Surrogate-model predictions for known or invented materials (not first-principles results)

ZnN4H8S in P2_1, no. 4
functional: ML-r²SCAN+rVV10 shifted to the HSE06 gap
589 nm absorption coefficient due to k-conserving transitions: 0.0 per μm

Co5ZnBa6Ge6O24 in P1, no. 1
functional: ML-r²SCAN+U shifted to the HSE06 gap
589 nm absorption coefficient due to k-conserving transitions: 0.0 per μm

CaHfMoO6 in P42nm
functional: ML-r²SCAN shifted to the HSE06 gap
589 nm absorption coefficient due to k-conserving transitions: 0.0 per μm

UV5MoO15 in R-3m
functional: ML-r²SCAN shifted to the HSE06 gap
589 nm absorption coefficient due to k-conserving transitions: 15.4 per μm

MoCs2Br4Cl2 in C2/m, no. 12
functional: ML-r²SCAN+U+rVV10 shifted to the HSE06 gap
589 nm absorption coefficient due to k-conserving transitions: 2.0 per μm

Se8H9I3O2Te in P-1, no. 2
functional: ML-r²SCAN+rVV10 shifted to the HSE06 gap
589 nm absorption coefficient due to k-conserving transitions: 2.0 per μm

AuSbO4 in Cc
functional: ML-r²SCAN+rVV10 shifted to the HSE06 gap
589 nm absorption coefficient due to k-conserving transitions: 0.0 per μm

TlK2CsI4 in P-42m, no. 111
functional: ML-r²SCAN shifted to the HSE06 gap + spin-orbit coupling
589 nm absorption coefficient due to k-conserving transitions: 0.0 per μm

O2H2BClF3N in P-1
functional: ML-r²SCAN+rVV10 shifted to the HSE06 gap
589 nm absorption coefficient due to k-conserving transitions: 0.0 per μm

ZnHo2BaO5 in Pnma, no. 62
functional: ML-r²SCAN shifted to the HSE06 gap
589 nm absorption coefficient due to k-conserving transitions: 0.0 per μm

Y2CaO4 in Pnma, no. 62
functional: ML-r²SCAN shifted to the HSE06 gap
589 nm absorption coefficient due to k-conserving transitions: 0.0 per μm

RuTiO4 in P2_1/c, no. 14
functional: ML-r²SCAN shifted to the HSE06 gap
589 nm absorption coefficient due to k-conserving transitions: 22.1 per μm

V2Se2O9 in Fdd2, no. 43
functional: ML-r²SCAN shifted to the HSE06 gap
589 nm absorption coefficient due to k-conserving transitions: 0.0 per μm

NpOF2 in Immm
functional: ML-r²SCAN+rVV10 shifted to the HSE06 gap
589 nm absorption coefficient due to k-conserving transitions: 0.0 per μm

NiSn(BO3)2 in C2/c
functional: ML-r²SCAN+U shifted to the HSE06 gap
589 nm absorption coefficient due to k-conserving transitions: 0.0 per μm

Nb2SmRb3O8 in P2_1/c, no. 14
functional: ML-r²SCAN+rVV10 shifted to the HSE06 gap
589 nm absorption coefficient due to k-conserving transitions: 0.0 per μm